Values estimated by a neural network for real and hypothetical materials (not first-principles results):

crystal & theory & remark & predicted bandgap energy with band tails included [eV] \\
\hline
amorphous titanium silicon tantalum oxynitride (Ti0.54Si0.29Ta0.17O1.622N0.309) & ML-r2SCAN meta-GGA & a learned potential made the glass & 2.4 \\